Rough figures, taken from calculations and perturbed at random

compound & case & functional & remark & result \\
\hline
baddeleyite-type HfO2 & (Sr_Hf + F_O) complex & approximate HSE06 & the host may rearrange around F_O–Sr_Hf(+1); the host may rearrange around Sr_Hf(0) & E_bind for (F_O–Sr_Hf)^{+1} formed from F_O^{+1} + Sr_Hf^{0} (isolated defects minus complex) 0.66 eV \\
low quartz (SiO2) & (O_i + Hf_Si) complex & approximate HSE06 & Hf_Si–O_i(+1) is lower with its parts further apart & E_bind for (Hf_Si–O_i)^{+1} formed from Hf_Si^{0} + O_i^{+1} (isolated defects minus complex) 0.75 eV \\